Approximate values: calculated results with some random noise added.

[approximate DFT (r2SCAN)] The migration energy (Em) for three-dimensional transport for Ti_{i} migration in Si (q = 0, unpaired electrons: 2) is about 2.3 eV.
Next is Ru_{i} migration in orthorhombic Si2N2O (q = +1, unpaired electrons: 3), where approximate DFT (r2SCAN) puts the migration barrier along [0 0 1] at 0.45 eV.
Method: approximate DFT (r2SCAN); property: energy barrier for migration within the (0 0 1) plane; structure: Si_{i} migration in tetragonal SnO (q = 0) (remark: In r2SCAN a form with the displaced host atom further from the guest, or the host further rearranged, lies up to 0.2 eV below the lowest compact form; In r2SCAN, at the lowest form, the triplet lies only +0.07 eV from the closed shell before it relaxes, and no path was calculated in it); value: about 2.0 eV.
The approximate DFT (r2SCAN) value of the migration energy (Em) for three-dimensional transport for V_{Ta}-mediated Al_{Ta} diffusion in bcc Ta is about 0.50 eV.
According to approximate hybrid DFT (HSE06), the migration energy (Em) for three-dimensional transport for B_{i} migration in zinc blende ZnS (q = -1) equals about 0.94 eV.
For Si migration by the vacancy mechanism in BAs (F-43m, zinc-blende, on B's site, paired with a vacancy of B, charge -2), the migration energy (Em) for three-dimensional transport expected from approximate hybrid DFT (HSE06) is about 3.83 eV.
Modelling P_{i} migration in GaN (q = -1) (remark: In r2SCAN a form with the displaced host atom further from the guest, or the host further rearranged, lies up to 0.5 eV below the lowest compact form) with approximate hybrid DFT (HSE06), one finds that the energy barrier for migration within the (0 0 1) plane is about 2.12 eV.
Evaluating the migration energy (Em) for three-dimensional transport for Ge migration by the interstitial mechanism in Al2O3 (R-3c, corundum, charge +4) with approximate hybrid DFT (HSE06) gives about 3.89 eV.
